Properties predicted by machine learning for known or invented materials.

ML-HSE06 run on monoclinic MnAg2F12 (No. 15) finished: estimated band gap = 2.23 eV
ML-r2SCAN run on S-doped Cu at 400 K finished: Gibbs energy of GB segregation = -1.04 eV